Properties predicted by machine learning for possibly hypothetical materials.

## junction between InGaAs (In fraction 0.5) and Al0.25Ga0.75As0.5P0.5 grown on InP(001)
ML-HSE06+SOC results
predicted Eg(In0.5Ga0.5As): 0.66 eV

## junction between AlAsP (P fraction 0.3125) and MgSTe (Te fraction 0.125) grown on GaAs(001)
ML-HSE06+SOC results
predicted Eg(AlAs0.6875P0.3125): 1.96 eV

## junction between Al0.5Ga0.5P0.8125Sb0.1875 and GaP grown on GaAs(110)
ML-HSE06+SOC results
predicted Eg(Al0.5Ga0.5P0.8125Sb0.1875): 1.68 eV

## junction between InGaAs (In fraction 0.6875) and SiGe (Ge fraction 0.125) grown on GaAs0.8125Sb0.1875(110)
ML-HSE06+SOC results
predicted Eg(In0.6875Ga0.3125As): 0.501 eV

## junction between InAlP (In fraction 0.9375) and Zn0.75Cd0.1875Mg0.0625Se grown on InAs0.8125P0.1875(110)
ML-HSE06+SOC results
predicted Eg(In0.9375Al0.0625P): 1.04 eV

## junction between AlGaAs (Al fraction 0.5625) and In0.3125Al0.6875As0.75P0.25 grown on Ge(110)
ML-HSE06+SOC results
predicted Eg(Al0.5625Ga0.4375As): 1.93 eV

## junction between GaAsSb (Sb fraction 0.5625) and InGaAs (In fraction 0.5625) grown on In0.25Ga0.75As(001)
ML-HSE06+SOC results
predicted Eg(GaAs0.4375Sb0.5625): 0.77 eV

## junction between AlGaN (Al fraction 0.6875) and InAlN (In fraction 0.125) grown on GaN(0001)
ML-HSE06+SOC results
predicted Eg(Al0.6875Ga0.3125N): 4.39 eV